# ML estimates for real and hypothetical materials (not simulated directly)

ML-r²SCAN+rVV10 with HSE06 band edges run on P4/mmm TiAlN2(001) [rock salt (100)] on P63/mmc WS2(0001) (remark: this method failed a lab check) finished: electron barrier = 0.39 eV
ML-r²SCAN+rVV10 with HSE06 band edges run on Sn(100) on CaZrO3(001) (orthorhombic perovskite structure) finished: electron barrier = 1.69 eV
ML-r²SCAN with HSE06 band edges run on ZrNi2Ga contact on CdS(0001) (remark: this method failed a lab check) finished: electron barrier = -0.34 eV
ML-r²SCAN+rVV10 run on monolayer SnO on NbS2 finished: unrelaxed work of separation = 0.30 J/m²